We study hexagonal TaCuGa (P6_3/mmc), whose ML-estimated lattice constant c is 8.75 Å.